Estimates, from a fitted model

# ML-estimated fundamental gap [electron-volts]; ML-estimated thermal conductivity [W/(m K)]; ML-estimated ion-clamped dielectric constant
Sc3Te3As: 0.35, 1.8, 11.4
Ag₅.₄Sr₆Ca₁.₆S₁₆: 2.13, 0.72, 5.9
TlBi0.57In0.43Te2: 0.37, 0.47, 21.0
Bi₀.₇₃Sb₁.₂₇Se₂.₇₃S₀.₂₇: 0.95, 0.55, 16.3
Ba₃Bi₂MoO₉: 2.42, 1.0, 5.0
MnSb₂WO₇: 2.34, 1.6, 4.86
CaHgGeSe₄: 2.25, 0.60, 7.0
SrGaAgSe3: 2.03, 0.58, 6.4
Mg₀.₉₇Ga₁.₉₂₀₆Al₀.₀₅₉₄O₄: 5.51, 10, 3.29
orthorhombic EuGeSe₃ (Pnma): 1.68, 1.1, 7.0
KCe₂AgSe₄: 1.63, 1.0, 5.7
Lu0.7Sc0.3VO4: 3.56, 5.6, 4.13
Ni₀.₉₃Se₀.₉₂S₀.₀₈: 0.11, 7.3, 15.1
Ru0.05C0.95: 2.78, 100, 6.4
Cs2PdS2: 1.83, 1.2, 5.0
Ge3Bi2.85Sb0.15O10.5 (C2/m): 3.47, 1.5, 4.41